In place of calculations or measurements, all entries below give a machine-learned model's estimate of what the named method would yield. Some random noise has been added.

Modelling calcium fluoride (111) coated with titanium aluminide (101), with a sheet density of 1.2e15 manganese atoms per cm² at the boundary (remark: not checked against measurements) with surrogate r²SCAN, one finds that the relaxed film-substrate work of separation is 0.82 J/m2.
Property: minimum segregation energy (interface minus semiconductor interior, at the most favourable site); system: interstitial aluminum where a-Ga0.7La0.3O1.5 meets silicon (001) (remark: an idealized interface; a learned potential made the glass); surrogate r²SCAN value: about -3.0 eV.
What does surrogate r²SCAN give for the work of separation of the aluminum (001)/rhenium diboride (10-10) boundary decorated with a sheet density of 9.3e14 oxygen atoms per cm² (remark: not checked against measurements)? about 1.9 J/m2.
For the bulk-to-interface transfer energy (dopant energy at the best interface site minus that in the semiconductor) for the scandium interstitial at the interface that silicon (111) forms with Gd5Si3 (remark: an idealized interface), the surrogate r²SCAN value is -2.32 eV.
